Calculated results with some random noise added

Within approximate r2SCAN, migration of interstitial P in Cu2O in Pn-3m (cuprite, charge -1) (remark: 1 of the search's elastic bands or relaxations gave no result, which could hide a lower path; In r2SCAN the search met a form with two or more host atoms on other elements' sites, 1.6 eV under the path's top; The lowest form's or the saddle's largest moves, in the smaller cell and then in HSE06, add up to over 0.8 Å, so HSE06's value is less sure) is found to have a migration energy (in all three dimensions) of 1.78 eV.
Mg substituting Ti and migrating via a Ti vacancy, q = -6 in rutile TiO2 was studied in approximate HSE06 (remark: 1 of the search's elastic bands or relaxations gave no result, which could hide a lower path; The guest and the vacancy have formal charges of one sign, so they may repel, and be kept together only by the definition), where its kinetic barrier to long-range diffusion (in all three dimensions) equals 1.13 eV.
Within approximate r2SCAN, Nb migration by the vacancy mechanism in HfO2 in Pca21 (polar orthorhombic, on Hf's site, paired with a vacancy of Hf, charge -3) (remark: The r2SCAN search in the smaller supercell gave a path whose top lies 0.3 eV above this path's highest saddle in that same cell) is found to have a migration barrier (along [0 0 1]) of 3.33 eV.
Interstitial Zn with charge +2 in quartz-type GeO2 was studied in approximate r2SCAN, where its migration energy (along [0 0 1]) equals 0.2 eV.